Wherever a method is named below, the value is a machine-learned estimate of what it would give, not a calculation or measurement. Some random noise has been added.

When V(110) on LiTaO3(10-10) (lithium niobate structure) with C at a dose of 7.1e14 cm^-2 where the two meet (remark: this method failed a lab check: a work of adhesion's change between two substrates) is treated with ML-predicted r2SCAN+rVV10, the relaxed separation work is 1.56 J/m2.
Here the dopant segregation energy for amorphous AlLaO3 on Ge(001) with the B_Ge substitutional defect at the interface (remark: an idealized interface; a learned potential made the glass) is given by ML-predicted r2SCAN as -1.5 eV.
In the case of the interface between Cr(110) and Zr-ended SrZrO3(101) (orthorhombic perovskite structure) containing B at a coverage of 3/4 ML (remark: this method failed a lab check: a work of adhesion's change between two substrates), the film-substrate work of separation (including relaxation, with the impurity remaining on the surface where it is more stable) from ML-predicted r2SCAN+rVV10 is 2.49 J/m².
Based on ML-predicted r2SCAN, the interfacial segregation energy (energy at the preferred interface site, taking the semiconductor interior as zero) for NbCo2Ga (relaxed from COD 1524143) on Si(001) with the Co_i defect at the interface (remark: an idealized interface) is estimated at -2.2 eV.
For the pair binding energy (energy of the isolated neutral defects minus that of the neutral pair) for the 1NN complex of one S atom in place of a host N atom with one Br atom in place of a host N atom in cubic BN, the ML-predicted HSE06 value is about 0.9 eV.
With exchange and correlation described by ML-predicted HSE06, the defect-defect binding energy for a defect pair in silicon with one Hf atom in an interstitial position next to Mo on a host lattice site (remark: all defects neutral) is 2.22 eV.
With ML-predicted HSE06, the interstitial-to-cluster binding energy for the defect in germanium made by adding the Mn interstitial to a vacant site bordered by four Mg in substitutional positions (remark: all defects neutral) is 2.49 eV.
The ML-predicted r2SCAN relaxed separation work (lower of the values for leaving the impurity on the film or on the substrate) for the Fe(110)/Hf-ended orthorhombic perovskite-type SrHfO3(010) stack with B at 3/4 monolayer coverage between the layers (remark: not checked against measurements) is 2.0 J/m2.
We report the ML-predicted r2SCAN interfacial work of separation (both surfaces relaxed, impurity retained by the one that binds it more strongly) for Ir(111) on Al-ended 312 MAX-type Ti3AlC2(0001) with a sheet density of 7.0e14 O atoms per cm² trapped beneath the film (remark: not checked against measurements) as about 3.79 J/m².
Turning to a defect pair in SiGe (F-43m) with the Al_Ge substitutional defect next to vanadium on the Ge sublattice, the ML-predicted HSE06 binding energy (drop in energy from two distant neutral defects to one neutral pair) amounts to about 1.0 eV.
With ML-predicted r2SCAN, the bulk-to-interface segregation energy for an interstitial W atom in the interfacial region of ZrIr3/Si(111) (remark: an idealized interface) is about -2.7 eV.
